Estimates from a network trained on simulations (not simulated directly)

- Ca2Ti3PdGa4 (P4/mnc): ML-DFT-r2SCAN intensity reflection coefficient at 633 nm 54.4 %